Estimates for ideal, clean interfaces

Compound	Functional	Work of separation W$_{sep}$ [J/m²]
Pm$\bar{3}$n Nb$_3$Ge(110) grown on P$\bar{6}$m2 MoP(10$\bar{1}$1)	ML-predicted r2SCAN+rVV10	4.2
P$\bar{1}$ HfZrO$_4$(001) [baddeleyite (001)] grown on Pmc2$_1$ AlInN$_2$(010) [wurtzite (10-10)]	ML-predicted r2SCAN+rVV10	1.7
Fm-3m NaF(100) on P212121 Ag2GeO3(001)	ML-predicted r2SCAN+rVV10	0.5
Im$\bar{3}$m Nb(110) grown on P6$_3$/mcm Hf$_5$Si$_3$(10$\bar{1}$0)	ML-predicted r2SCAN+rVV10	4.2